crystal	space group	system	method	remark	result
Mn5Ta (10-11) surface	P-3m1, no. 164	-	ML-r²SCAN	-	surface energy 2.02 J/m²
hexagonal Ti2AlN(0001)/tetragonal BST50(110) [perovskite (100)] contact	-	-	ML-r2SCAN+rVV10 with HSE06 band edges	this method failed a lab check	electron barrier 0.08 eV
a-Bi0.9Zn0.1O1.45	-	-	ML-r²SCAN	a learned potential made the glass	static dielectric constant 24.7
a-S79Sb10Si11	-	-	ML-r2SCAN+rVV10	a learned potential made the glass	Young's modulus 12.2 GPa
a-Hf0.65Zr0.18Ta0.17O2.085	-	-	ML-r2SCAN+rVV10	a learned potential made the glass	density 8.57 g/cm³
indium(101) on germanium dioxide (101) (rutile structure)	-	-	ML-r2SCAN+rVV10	this method failed a lab check	work of separation 1.05 J/m²
a-Ti2Sc2O7/silicon	-	-	ML-r2SCAN with hybrid band edges	a learned potential made the glass; this method failed a lab check	electron barrier 0.50 eV
AlRh on amorphous SiO2	-	-	ML-r²SCAN	a learned potential made the glass	unrelaxed work of separation 0.68 J/m²
CaHgTi2O6	Pmc21, no. 26	Va_O^0 center, at the O-rich extreme	ML-r²SCAN	-	defect formation energy 2.96 eV
amorphous Ni70Co14Al16	-	-	ML-r²SCAN	a learned potential made the glass	formation energy -0.10 eV/atom
BaLa3Sc4O11(OH)	Pm	-	ML-HSE	-	predicted band gap 5.54 eV
amorphous SiO2/HfO2 with an oxide layer of 50% Rb and 50% Pa	-	-	ML-r²SCAN	a learned potential made the glass; this method failed a lab check; the HfO2 is largely crystalline	threshold shift -0.956 V
Ba2Al7CuO12	Pban, no. 50	-	ML-r2SCAN+U	without LO-TO splitting	top optical phonon 971 cm⁻¹
a-Hf0.42Y0.38La0.11B0.09O1.71	-	-	ML-r2SCAN+rVV10	a learned potential made the glass	density 7.01 g/cm³
Al(SeH)Se	Pca21, no. 29	-	ML-r²SCAN	-	static permittivity 6.52
Ni2BiSi	Fm-3m	-	ML-r²SCAN	-	resistivity at 300 K 21.2 μΩ cm